## TlAg16Mg7O32 (I-4)
ML-r²SCAN results
largest phonon DOS gap: 24 cm^-1

## Ga(OH)3 (P2_12_12_1)
ML-r²SCAN results
electronic polarizability: 4.9 Å³ per formula unit